The following values are all machine-learning estimates of the named functional's results, rather than calculations or measurements. Some random noise has been added.

Next is an interstitial tantalum atom at the interface of Ni5Ga3 on Si (111) (remark: an idealized interface), where ML-estimated r²SCAN puts the bulk-to-interface transfer energy (dopant energy at the best interface site minus that in the semiconductor) at -2.5 eV.
Method: ML-estimated HSE; property: Eb (neutral pair from neutral constituents, positive means attraction); structure: Ca on Sr's site next to F on O's site in tetragonal SrTiO3 (I4/mcm); value: about 1.0 eV.
ML-estimated HSE | the Zn–Cr complex (Zn(i)–Cr(i)) in wurtzite BeO | binding energy (positive if they attract) (between neutral defects) | -0.1 eV
System: a pair made of a substitutional Sb impurity at the N site and a substitutional Se impurity at the N site in beta-Si$_3$N$_4$; functional: ML-estimated HSE; binding energy (positive if they attract) (between neutral defects): 0.7 eV.
The table lists the ML-estimated HSE incremental interstitial binding energy for the Pt_i defect bound to a cluster of one Ge substituted next to a vacancy in Si-I (remark: all defects neutral) as 4.95 eV.
If you need the binding energy E_b (energy cost of separating the pair) for neutral pair from neutral constituents for substitutional Cl complexed with substitutional Sc (Cl_C–Sc_C) in diamond (carbon), ML-estimated HSE gives 7.4 eV.
This section concerns substitutional Ga next to substitutional Ta in germanium, whose association energy for neutral pair from neutral constituents (> 0 is attractive) in ML-estimated HSE is 0.5 eV.
For vanadium substituting for Al complexed with interstitial Zr in theta-Al2O3, ML-estimated HSE gives the binding energy (positive if they attract) (between neutral defects) as 3.5 eV.
For the binding energy (positive if they attract) (between neutral defects) for a hydrogen–zinc defect pair (H_i–Zn_i) in cubic yttrium oxide (Ia-3), the ML-estimated HSE value is about 1.9 eV.
For the complex binding energy (neutral defects, positive if bound) of Co$_{Si}$-Cr$_{Ge}$ in zinc-blende Si$_{0.5}$Ge$_{0.5}$ (ordered alloy), ML-estimated HSE yields about 1.5 eV.
Within the ML-estimated HSE approximation, the sequential binding energy (energy with which the preformed neutral cluster holds one further neutral interstitial) for a single zinc interstitial added to a dopant-vacancy complex of composition Ga3V in α-Ge takes the value 3.6 eV.
Density functional theory with ML-estimated HSE puts the pair binding energy (neutral defects, positive if bound) for Cl on Si's site next to Pt on Si's site in diamond cubic Si (Fd-3m) at 1.89 eV.
Result for O on Te's site next to Ti on Cd's site in zinc-blende CdTe (F-43m), ML-estimated HSE level, binding energy E_b for neutral pair from neutral constituents (positive = bound): about 1.8 eV.
Method: ML-estimated r2SCAN+rVV10; property: interfacial work of separation (both surfaces relaxed, impurity retained by the one that binds it more strongly); structure: a layer of Ag (111) on a substrate of SiO2 (101) (α-cristobalite structure) with 7.3 atoms/nm² of carbon sandwiched between them (remark: this method failed a lab check: a work of adhesion's change between two substrates); value: 0.2 J/m².
